Predictions of a model fitted to DFT.

C2/m CuAl(11-2) on P-4m2 InGaAs2(100) [zincblende (110)] / ML-r²SCAN+rVV10 with HSE06 band edges (remark: this method failed a lab check) / barrier height Φ<sub>Bn</sub>: 0.03 eV
rock-salt terbium arsenide (100) contact to cubic carbon (100), lattice match 2 / ML-r²SCAN+rVV10 with HSE06 band edges (remark: this method failed a lab check; 4f levels left out) / barrier height Φ<sub>Bn</sub>: 4.26 eV
tetragonal Ta<sub>2</sub>Se (001) contact to cubic calcium fluoride (111) / ML-r²SCAN+rVV10 with HSE06 band edges (remark: this method failed a lab check) / barrier height Φ<sub>Bn</sub>: 3.70 eV
fluorite-type nickel disilicide (110) contact to sillenite bismuth silicon oxide (110) / ML-r²SCAN+rVV10 with HSE06 band edges (remark: this method failed a lab check) / barrier height Φ<sub>Bn</sub>: 1.24 eV
orthorhombic platinum silicide (101) contact to cubic yttrium oxide (110) / ML-r²SCAN+rVV10 with HSE06 band edges (remark: this method failed a lab check) / barrier height Φ<sub>Bn</sub>: 2.40 eV
orthorhombic platinum digermanide (010) contact to tetragonal Bi<sub>2</sub>OS<sub>2</sub> (001) / ML-r²SCAN+rVV10 with HSE06 band edges (remark: this method failed a lab check) / barrier height Φ<sub>Bn</sub>: -0.39 eV
tetragonal yttrium tetraboride (110) contact to titanium dioxide (101) (I4<sub>1</sub>/amd) / ML-r²SCAN+rVV10 with HSE06 band edges (remark: this method failed a lab check) / barrier height Φ<sub>Bn</sub>: 0.13 eV
cubic titanium carbide (100) contact to tetragonal AlGaAs<sub>2</sub> (001) [zincblende (100)] / ML-r²SCAN+rVV10 with HSE06 band edges (remark: this method failed a lab check) / barrier height Φ<sub>Bn</sub>: 1.28 eV
cubic ScPt<sub>3</sub> (111) contact to layered lithium niobite (0001) / ML-r²SCAN+rVV10 with HSE06 band edges (remark: this method failed a lab check) / barrier height Φ<sub>Bn</sub>: 2.27 eV
cubic scandium trialuminide (110) contact to thortveitite-type indium disilicate (110) / ML-r²SCAN+rVV10 with HSE06 band edges (remark: this method failed a lab check) / barrier height Φ<sub>Bn</sub>: 0.35 eV
hexagonal thulium (10-10) contact to orthorhombic Ba<sub>2</sub>PdF<sub>6</sub> (100) / ML-r²SCAN+rVV10 with HSE06 band edges (remark: this method failed a lab check; 4f levels left out) / barrier height Φ<sub>Bn</sub>: 0.89 eV
Fm-3m Au(100) on P4mm BaTiO3(110) / ML-r²SCAN+rVV10 with HSE06 band edges (remark: this method failed a lab check) / barrier height Φ<sub>Bn</sub>: 0.44 eV
P4/mbm V3B2(110) on R-3m RbTbS2(10-14) / ML-r²SCAN+rVV10 with HSE06 band edges (remark: this method failed a lab check; 4f levels left out) / barrier height Φ<sub>Bn</sub>: 0.39 eV
α-Ta (110) contact to cubic cesium hexachloroplumbate(IV) (111) / ML-r²SCAN+rVV10 with HSE06 band edges (remark: this method failed a lab check) / barrier height Φ<sub>Bn</sub>: -0.35 eV
Fm-3m TiN(100) on Cmc21 Ag2GeS3(100) / ML-r²SCAN+rVV10 with HSE06 band edges (remark: this method failed a lab check) / barrier height Φ<sub>Bn</sub>: 0.08 eV
cubic titanium nitride (100) contact to monoclinic vanadium pentoxide (001) / ML-r²SCAN+rVV10 with HSE06 band edges (remark: this method failed a lab check) / barrier height Φ<sub>Bn</sub>: 0.33 eV